{"formula": "BiB2O5H", "sg": "P3_1, No. 144", "xc": "ML-DFT (r2SCAN)", "maximum k_t² [%]": 18.03}
{"formula": "ZrTaP3O12", "sg": "R3c, No. 161", "xc": "ML-DFT (r2SCAN)", "maximum k_t² [%]": 0.13}